A fitted model's guesses for materials that may not exist:

compound; symmetry; case; theory; remark; result
Ca3V4CdO14; C2/c; N on O's site, in the growth that favours it most; ML-r2SCAN with HSE06 band edges; further charges may be stable; formation energy (EF = Eg/2) 3.38 eV
BaGa2Ge2O8; P21/c; Cl interstitial defect, at the chemical potential limit most favorable to the defect; ML-r2SCAN with HSE06 band edges; further charges may be stable; formation energy (EF = Eg/2) 2.25 eV
SrBiO2Br; Cmcm; substitutional Cl impurity at the O site, at the chemical potential limit most favorable to the defect; ML-r2SCAN with HSE06 band edges; further charges may be stable; formation energy (EF = Eg/2) 1.95 eV
magnesium selenide; P3221; substitutional As impurity at the Se site, at the chemical potential limit most favorable to the defect; ML-r2SCAN+rVV10 with HSE06 band edges; further charges may be stable; formation energy (EF = Eg/2) 1.05 eV
Ir2CdSiTe4; I-42m; Si on the Ir site, at the chemical potential limit most favorable to the defect; ML-r2SCAN+rVV10 with HSE06 band edges; further charges may be stable; formation energy (EF = Eg/2) 1.93 eV
Ba3Sc2P4; C2/c; substitutional N impurity at the P site, at the chemical potential limit most favorable to the defect; ML-r2SCAN with HSE06 band edges; further charges may be stable; formation energy (EF = Eg/2) 1.22 eV
AgPtPS2; Cmc21; S monovacancy, at the chemical potential limit most favorable to the defect; ML-r2SCAN+rVV10 with HSE06 band edges; further charges may be stable; formation energy (EF = Eg/2) 1.27 eV
BeSiAs2; I-42d; substitutional Cd impurity at the Si site, at the chemical potential limit most favorable to the defect; ML-r2SCAN with HSE06 band edges; further charges may be stable; formation energy (EF = Eg/2) 1.28 eV
InAlO3; P63/mmc; substitutional Mg impurity at the In site, at the chemical potential limit most favorable to the defect; ML-r2SCAN with HSE06 band edges; further charges may be stable; formation energy (EF = Eg/2) 0.76 eV
In7GaO12; C2/c; Mg on In's site, in the growth that favours it most; ML-r2SCAN with HSE06 band edges; further charges may be stable; formation energy (EF = Eg/2) 1.63 eV
SiO2; C2/c; interstitial Mg; an ML model of the study of a defect (r2SCAN, against HSE06's band edges); further charges may be stable; formation energy of the defect with the Fermi level at mid-gap, under growth conditions that favour it 1.85 eV
AgMg2AlTe4; I-42m; Na interstitial defect; an ML model of the study of a defect (r2SCAN+rVV10, against HSE06's band edges); further charges may be stable; formation energy of the defect with the Fermi level at mid-gap, under growth conditions that favour it 1.25 eV
magnesium tin nitride; Fd-3m; substitutional Te impurity at the Sn site; an ML model of the study of a defect (r2SCAN+rVV10, against HSE06's band edges, with one trapped carrier's self-interaction removed); further charges may be stable; formation energy of the defect with the Fermi level at mid-gap, under growth conditions that favour it 3.82 eV
ordered In0.125Ga0.875Sb; F-43m; H interstitial defect; an ML model of the study of a defect (r2SCAN+rVV10, against HSE06's band edges); further charges may be stable; formation energy of the defect with the Fermi level at mid-gap, under growth conditions that favour it 1.96 eV
MoOS; P-3m1; substitutional Ge impurity at the S site; an ML model of the study of a defect (r2SCAN+rVV10, against HSE06's band edges); further charges may be stable; formation energy of the defect with the Fermi level at mid-gap, under growth conditions that favour it 2.05 eV
vanadyl arsenate; P4/n; interstitial As, at the chemical potential limit most favorable to the defect; ML-r2SCAN with HSE06 band edges; further charges may be stable; formation energy (EF = Eg/2) 1.36 eV